Read every value below as a machine-learned estimate of what the stated method would give, not as a calculation or measurement. Some random noise has been added.

For the defect binding energy (pair and separate parts all uncharged, positive means bound) of a complex of Pd occupying one Mo site and one Au atom adsorbed on the sheet at nearest-neighbour separation in monolayer MoSe2, ML-predicted HSE06 hybrid DFT yields 1.95 eV.
For an As–B defect pair (As_O–B_i) in tetragonal germanium(IV) oxide, the binding energy (isolated defects minus complex) for neutral pair from neutral constituents expected from ML-predicted HSE06 hybrid DFT is 1.6 eV.
In the ML-predicted HSE06 hybrid DFT description of a substitutional Se impurity at the O site adjacent to an interstitial B atom (Se_O–B_i) in quartz (silica) (P3_221, trigonal), the binding energy (positive if they attract) (between neutral defects) is about 0.65 eV.
The binding energy (positive if they attract) (between neutral defects) for N on Se's site next to interstitial Fe in 2H-WSe2 (P63/mmc), according to ML-predicted HSE06 hybrid DFT, is 1.5 eV.
With exchange and correlation described by ML-predicted HSE06 hybrid DFT, the pairing energy for neutral pair from neutral constituents (positive means attraction) for Sn on Al's site next to interstitial Hf in theta-Al2O3 (C2/m) is 1.0 eV.
The binding energy (positive if they attract) (between neutral defects) obtained with ML-predicted HSE06 hybrid DFT for the (Au$_{\mathrm{Sn}}$ + S$_{\mathrm{O}}$) complex in α-tin monoxide is about 1.0 eV.
For Te on O's site next to interstitial Cu in cubic Y2O3 (Ia-3), the pairing energy (neutral pair from neutral constituents, > 0 is attractive) expected from ML-predicted HSE06 hybrid DFT is about 0.33 eV.
For a system consisting of a defect pair of a missing N atom and a Br atom occupying a N lattice site (v_N–Br_N) in alpha-GaN, the ML-predicted HSE06 hybrid DFT pair binding energy for neutral pair from neutral constituents (isolated defects minus complex) is about 2.26 eV.
The pairing energy for neutral pair from neutral constituents (energy released on pairing) for Br on Sb's site next to interstitial Hf in zinc-blende GaSb (F-43m), according to ML-predicted HSE06 hybrid DFT, is about 1.1 eV.
When a V_O-W_Hf pair in o-HfO2 (Pca21, no. 29) is treated with ML-predicted HSE06 hybrid DFT, the binding energy (neutral pair from neutral constituents, positive if bound) is 2.0 eV.
Checked the ML-predicted HSE06 hybrid DFT binding energy (positive if they attract) (between neutral defects) for interstitial Na next to interstitial Pd in wurtzite ZnO (P63mc) and got 1.6 eV.
The value we adopt for the ML-predicted HSE06 hybrid DFT binding energy E_b (neutral defects, energy released on pairing) of Nb_i-O_C in diamond (C) is about 7.4 eV.
